Learned estimates of DFT results for known or invented materials (not calculations)

At the ML-r²SCAN level, Li8S6Si [P6_3cm, hexagonal] shows a m_e* (∥ ab) of 0.66 m0.
At the ML-r2SCAN+rVV10 level, H2I3La [P6_3/mmc, hexagonal] shows a m_e* (∥ ab) of 2.20 m0.
According to ML-r2SCAN+U, AsNi2O6Sc [R3, rhombohedral] has a m_e* (∥ ab) of 1.76 m0.
According to ML-r2SCAN+rVV10, AsBa2Cl [R-3m, rhombohedral] has a m_e* (∥ ab) of 0.48 m0.
At the ML-r2SCAN+rVV10 level, At21Cl3Fr8GeSn7 [P3, trigonal] shows a m_e* (∥ ab) of 0.38 m0.
According to ML-r2SCAN+U, Na3SrNi2F9 [P-3m1] has a m_e* (∥ ab) of 9.8 m0.
According to ML-r2SCAN+U, SrZn4O8 (strontium zinc oxide) [R-3m, rhombohedral] has a m_e* (∥ ab) of 2.42 m0.
At the ML-r²SCAN level, ordered KGa0.5Al0.5S2 [I-4, tetragonal] shows a m_e* (∥ ab) of 0.39 m0.